a-Al₂O₃–Os₃Zr interface
functional: ML-DFT-r2SCAN
remark: a learned potential made the glass; this method failed a lab check
Φ_m,eff: 4.07 eV

a-HfO₂–Ti₃Zr interface, with 7 interfacial O atoms per nm²
functional: ML-DFT-r2SCAN
remark: a learned potential made the glass; this method failed a lab check
Φ_m,eff: 3.57 eV

a-ZrO₂–In₃Hf interface
functional: ML-DFT-r2SCAN
remark: a learned potential made the glass; this method failed a lab check
Φ_m,eff: 3.92 eV

crystalline MoTiC2 on amorphous Al2O3 with 2 O/nm² between them
functional: ML-DFT-r2SCAN
remark: a learned potential made the glass; this method failed a lab check
Φ_m,eff: 5.04 eV

a-HfO₂–AuCa interface, with 2 interfacial O atoms per nm²
functional: ML-DFT-r2SCAN
remark: a learned potential made the glass; this method failed a lab check
Φ_m,eff: 3.55 eV

a-SiO₂–Os₃Ta interface
functional: ML-DFT-r2SCAN
remark: a learned potential made the glass; this method failed a lab check
Φ_m,eff: 4.35 eV

a-SiO₂–Pd₃Ga interface
functional: ML-DFT-r2SCAN
remark: a learned potential made the glass; this method failed a lab check
Φ_m,eff: 4.54 eV

a-ZrO₂–crystalline Ru₃Nb interface
functional: ML-DFT-r2SCAN
remark: a learned potential made the glass; this method failed a lab check
Φ_m,eff: 4.20 eV